## SiNF7 [R3m], (01-12) surface
ML-r2SCAN results
surface energy: 0.04 J/m2

## tetragonal Al₂LiPS₂(1110) surface [I4̄m2, No. 119]
ML-r2SCAN results
surface energy: 0.82 J/m2

## TlScCl6 [C2/c], (110) surface
ML-r²SCAN+rVV10 results
surface energy: 0.18 J/m2

## tetragonal Rh₂Si(301) surface [I4/mcm, No. 140]
ML-r2SCAN results
surface energy: 2.08 J/m2

## monoclinic CuMg₂Te₃(010) surface [Cc, No. 9]
ML-r²SCAN+rVV10 results
surface energy: 0.46 J/m2

## NaNdO2 [I-42d], (101) surface
ML-r²SCAN+rVV10 results
surface energy: 0.93 J/m2

## orthorhombic Zr₂UN₃(111) surface [Pnma, No. 62]
ML-r2SCAN results
surface energy: 1.91 J/m2

## orthorhombic Sc₂GeS₅(100) surface [Pmm2, No. 25]
ML-r2SCAN results
surface energy: 0.35 J/m2

## Sr2As7Br [P21/m], (010) surface
ML-r2SCAN results
surface energy: 0.28 J/m2

## monoclinic Nb₂BiLaCa₄O₁₂(100) surface [P2₁, No. 4]
ML-r2SCAN results
surface energy: 0.99 J/m2

## LiZn2AlS4 [I-4], (211) surface
ML-r2SCAN results
surface energy: 0.74 J/m2

## K2Tl2SnCl6 [C2/m], (201) surface
ML-r²SCAN+rVV10 results
surface energy: 0.20 J/m2

## tetragonal InPt₅Mg₄(001) surface [P4/mmm, No. 123]
ML-r2SCAN results
surface energy: 1.36 J/m2

## rhombohedral AlW₂Ti₂C₃(112̄0) surface [R3̄m, No. 166]
ML-r2SCAN results
surface energy: 2.42 J/m2

## trigonal InAgAs₂Se₆(21̄1̄2) surface [P3̄1c, No. 163]
ML-r²SCAN+rVV10 results
surface energy: 0.31 J/m2

## rhombohedral WHf₃O₈(011̄2) surface [R32, No. 155]
ML-r2SCAN results
surface energy: 1.50 J/m2